ML estimates for known or invented materials.

LaYO3 (C2/c) was studied in ML-r2SCAN, where its frequency of the strongest IR mode equals 288 cm^-1. InGa2PF12 (Pm) was studied in ML-r2SCAN, where its frequency of the strongest IR mode equals 735 cm^-1. YSAG (yttrium scandium aluminium garnet) was studied in ML-r2SCAN, where its frequency of the strongest IR mode equals 562 cm^-1. Within ML-r2SCAN+U and HSE06, CuSc2(VO4)2(OH)2 (P21/c) is found to have a frequency of the strongest IR mode of 1443 cm^-1. Within ML-r2SCAN+U+rVV10 and HSE06, C4H6NiO6 (P21/c) is found to have a frequency of the strongest IR mode of 2798 cm^-1. InCoTeO6 (#163) was studied in ML-r2SCAN+U, where its frequency of the strongest IR mode equals 560 cm^-1. BaMgZnN2 (#107) was studied in ML-r2SCAN, where its frequency of the strongest IR mode equals 474 cm^-1. Ca2PaO4Cl (Pbcm) was studied in ML-r2SCAN, where its frequency of the strongest IR mode equals 416 cm^-1. Within ML-r2SCAN+rVV10 and r2SCAN, Si3S4 (I-4) is found to have a frequency of the strongest IR mode of 483 cm^-1. Al8In4As9N3 (#9) was studied in ML-r2SCAN, where its frequency of the strongest IR mode equals 599 cm^-1. cupric tetrafluoroborate (#62) was studied in ML-r2SCAN+U and HSE06, where its frequency of the strongest IR mode equals 1086 cm^-1. Ag2MgSiSe4 (#31) was studied in ML-r2SCAN, where its frequency of the strongest IR mode equals 395 cm^-1. Within ML-r2SCAN, BeSiAs2 (I-42d) is found to have a frequency of the strongest IR mode of 508 cm^-1. LiMnSb (P4/nmm) was studied in ML-r2SCAN+rVV10 and r2SCAN, where its frequency of the strongest IR mode equals 255 cm^-1. HgRu2O6 (#162) was studied in ML-r2SCAN and HSE06, where its frequency of the strongest IR mode equals 490 cm^-1. Within ML-r2SCAN+rVV10 and r2SCAN, ZnIn2Se3S (#1) is found to have a frequency of the strongest IR mode of 268 cm^-1. Within ML-r2SCAN+rVV10 and r2SCAN, C24H20FeCs (P1) is found to have a frequency of the strongest IR mode of 1420 cm^-1. Within ML-r2SCAN, RbNd2NbO6 (#12) is found to have a frequency of the strongest IR mode of 357 cm^-1. BaS4O13 (C2/c) was studied in ML-r2SCAN, where its frequency of the strongest IR mode equals 1108 cm^-1. Ba3Ag2Te4 (#12) was studied in ML-r2SCAN+rVV10 and r2SCAN, where its frequency of the strongest IR mode equals 102 cm^-1. GdBi2O4I (#123) was studied in ML-r2SCAN and HSE06, where its frequency of the strongest IR mode equals 257 cm^-1. Ba2CrNiO6 (I4/mmm) was studied in ML-r2SCAN+U and PBEsol+U, where its frequency of the strongest IR mode equals 313 cm^-1. CuGeAsS (#160) was studied in ML-r2SCAN, where its frequency of the strongest IR mode equals 311 cm^-1. SrCa4Mn6Ag2As8 (#164) was studied in ML-r2SCAN, where its frequency of the strongest IR mode equals 200 cm^-1. BaZnBe2(BO3)2F2 (#147) was studied in ML-r2SCAN, where its frequency of the strongest IR mode equals 1226 cm^-1. Na4SiGe3Se2S6 (P-1) was studied in ML-r2SCAN, where its frequency of the strongest IR mode equals 440 cm^-1. Bi2SeS2 (#11) was studied in ML-r2SCAN+rVV10 and r2SCAN, where its frequency of the strongest IR mode equals 85 cm^-1. Within ML-r2SCAN, sodium lanthanum oxide (#63) is found to have a frequency of the strongest IR mode of 205 cm^-1. Within ML-r2SCAN+rVV10 and r2SCAN, Nb3SI7 (P3m1) is found to have a frequency of the strongest IR mode of 263 cm^-1. LaFe3(GaO3)4 (#155) was studied in ML-r2SCAN+U and HSE06, where its frequency of the strongest IR mode equals 382 cm^-1. Within ML-r2SCAN, NaLi6ScTa2O10 (#148) is found to have a frequency of the strongest IR mode of 361 cm^-1. Within ML-r2SCAN and HSE06, CuHfO3 (P-1) is found to have a frequency of the strongest IR mode of 442 cm^-1.